Predictions of a model fitted to DFT for possibly hypothetical materials (not first-principles results):

With ML-r2SCAN+rVV10, we obtain for InTeS glass (atomic ratio In:Te:S = 14:49:37) (remark: a learned potential made the glass) a formation energy of -0.13 eV per atom.
Calculations on Sc$_{2}$SiSb$_{4}$O$_{11}$ (C2/m) with ML-DFT (r2SCAN) yield a shear modulus G of 38.4 GPa.
Calculations on BCO glass (atomic ratio B:C:O = 22:38:40, 1.668 g/cc) with ML-r2SCAN+rVV10 (remark: a learned potential made the glass) yield a Young's modulus (Y) of 45.6 GPa.
Calculations on Al$_{5}$As$_{3}$S$_{3}$ (Pmm2) with ML-DFT (r2SCAN) yield a static k value of 8.7.
With ML-r2SCAN+rVV10, we obtain for ZrS$_{2}$ monolayer/PdTe$_{2}$ a W$_{ad}$ (unrelaxed) of 0.26 J/m^2.
With ML-r2SCAN+rVV10 with HSE06 band edges, we obtain for Au(111) on SrF2(110) (fluorite structure) an E$_{c}$ − E$_{F}$ at the interface of 5.23 eV.
Calculations on the interface of Al$_{0.25}$Ga$_{0.75}$As$_{0.375}$P$_{0.625}$ with Ge, (001) orientation, at the in-plane lattice constant of GaAs with ML-HSE06 with spin–orbit coupling (remark: this method failed a lab check) yield a hole barrier from Al$_{0.25}$Ga$_{0.75}$As$_{0.375}$P$_{0.625}$ into Ge of -0.91 eV.
Calculations on a film of rock-salt NaH(100) on orthorhombic MgTe$_{2}$O$_{5}$(001) with ML-r2SCAN+rVV10 (remark: this method failed a lab check) yield a work of separation W$_{sep}$ of 0.39 J/m^2.
With ML-DFT (r2SCAN), we obtain for BaGaSi5O2N7 (P1) a shear modulus G of 88 GPa.
Calculations on potassium metaborate (Pmmm) with ML-DFT (r2SCAN) yield an ε$_{inf}$ of 2.33.
Calculations on Si–Ta–Y–O–N glass (21.2 at.% Si, 7.5 at.% Ta, 5.5 at.% Y, 58.6 at.% O and 7.2 at.% N) with ML-DFT (r2SCAN) (remark: a learned potential made the glass) yield a formation energy of -2.81 eV per atom.
With ML-DFT (r2SCAN), we obtain for Ir dissolved in Al at 900 K a segregation free energy at grain boundaries (ΔF$_{seg}$) of -0.62 eV.